- Zr$_{3}$As$_{2}$P$_{2}$Rh$_{7}$ (space group Cm): ML-r2SCAN meta-GGA volume per atom 16 Å³/atom
- FeTi4S8 (space group C2/m): ML-r2SCAN meta-GGA vibrational free energy F$_{vib}$ at T = 1000 K -303 meV per atom